- CeGd₇Fe₄S₁₆ (C2/c): ML-DFT-r2SCAN hole mass 12.4 m_e
- Mg₅ZnO₆ (C2/m), Ga_{Zn} center, optimal growth conditions for forming the defect: ML-r²SCAN with HSE06 band edges (remark: further charges may be stable) formation energy with Fermi level in mid gap -0.19 eV
- Cu₃NiPd₂O₆ (Pmna): ML-DFT-r2SCAN electron effective mass 2.54 m_e
- Ti₃O (Pmma): ML-DFT-PBEsol bulk modulus 168 GPa